# Values estimated by a neural network for possibly hypothetical materials (not simulated directly)

| compound | functional | interface energy [J/m²] |
|---|---|---|
| NbPtSi on Si(110), with segregated S | ML-r²SCAN | 0.8 |
| Er5Ga3/Ge(001) | ML-r²SCAN | -1.1 |
| ErSb/diamond(110) | ML-r²SCAN | 4.3 |
| AuZn on GaAs(001) | ML-r²SCAN | 0.7 |
| MoP on Si(111) | ML-r²SCAN | 1.3 |
| NbIr3 on diamond(110) | ML-r²SCAN | 4.6 |
| V2AlC/GaAs(110) | ML-r²SCAN | 0.8 |
| Ti5Si3/ZnO(0001) | ML-r²SCAN | -2.0 |
| Ca5Si3/AlN(10-10) | ML-r²SCAN | 1.5 |
| NbPd2/CdZnTe2(110) | ML-r²SCAN | 0.7 |
| ScCo2/O-terminated diamond(001) | ML-r²SCAN | -4.5 |
| V2Ga5 on GaN(000-1) | ML-r²SCAN | 1.4 |
| CaSn3/ZnO(0001) | ML-r²SCAN | -1.4 |
| HfNi2Si2/ZnS(001) | ML-r²SCAN | 0.8 |
| Sm/InAlP2(110) | ML-r²SCAN | -3.0 |
| C49-TiSi2/AlP(001) | ML-r²SCAN | 1.0 |
| Ti2AlN/N-terminated diamond(001) | ML-r²SCAN | -0.3 |
| CaSn3/BAs(001) | ML-r²SCAN | 0.0 |
| YPd3 on GaAs(110) | ML-r²SCAN | 0.3 |
| YGe/InP(001) | ML-r²SCAN | -0.5 |
| NiAs/AlGaAs2(110) | ML-r²SCAN | 1.0 |
| TiB/GaSb(110) | ML-r²SCAN | 1.3 |
| Pt/AlP(001) | ML-r²SCAN | -1.5 |
| LaZn4/O-terminated diamond(001) | ML-r²SCAN | -4.0 |